Values estimated by a neural network for known or invented materials (not calculations):

crystal & symmetry & method & bulk modulus [GPa] \\
\hline
Sr$_{4}$ScCo$_{2}$Ru$_{2}$N$_{5}$ & #99 & ML-r2SCAN & 101 \\
Al$_{2}$B$_{3}$ & #166 & ML-LDA & 175 \\